ML estimates (not simulated directly).

C2N2O (C2/c, #15) by ML-HSE06 => estimated band gap 4.16 eV
Hf–diamond(001) interface by ML-r2SCAN => interface energy 2.00 J/m²
K2HfTe3 (P21/m, #11) by ML-HSE06 => estimated band gap 1.15 eV
amorphous SbSeS (atomic ratio Sb:Se:S = 33:29:38) by ML-r²SCAN+D3 (remark: a learned potential made the glass) => estimated gap without tail states 1.26 eV
Ni2B–4H-SiC(000-1) interface by ML-r²SCAN with HSE06 band edges (remark: this method failed a lab check) => electron barrier 1.23 eV
largely disordered BaZr–HfO2 interface by ML-r2SCAN (remark: a learned potential made the glass; this method failed a lab check) => effective work function 3.28 eV
Ca3DyAlTi3O12 (Pc, #7) by ML-r2SCAN (remark: 4f levels left out) => estimated band gap 3.14 eV
trigonal CaSb2O6(11-20)/rhombohedral RbLuO2(0001) heterointerface by ML-r²SCAN+rVV10 with HSE06 band edges => valence offset (film less substrate) -3.70 eV
GdBiIr2O7 (P-3m1, #164) by ML-HSE06 => estimated band gap 0.06 eV
CsCl-type NdZn(110)/chalcopyrite AgInTe2(001) interface, coincidence cell 3 by ML-r²SCAN+rVV10 with HSE06 band edges (remark: this method failed a lab check; 4f levels left out) => electron barrier 0.20 eV
CrIn15Bi8P8 (C2, #5) by ML-r²SCAN+rVV10 => shear modulus 20.2 GPa
C22H18N2O4 (P-1), C and H on each other's sites, charge: 0 by ML-r²SCAN+rVV10 => energy to exchange two nearby atoms 1.07 eV
TiSe2/1L-PtS2 by ML-r²SCAN+rVV10 with HSE06 band edges (remark: this method failed a lab check) => electron barrier 1.18 eV
Ni27Ag9PdPt3 (R-3m, #166) by ML-r2SCAN => shear modulus 69 GPa
Cs2Cd3SnSe7 (Cm) by ML-HSE06 => estimated band gap 2.08 eV
Nb2GaSnB3 (P63/mmc, #194) by ML-r2SCAN (remark: without LO-TO splitting) => highest zone-center phonon frequency 766 cm⁻¹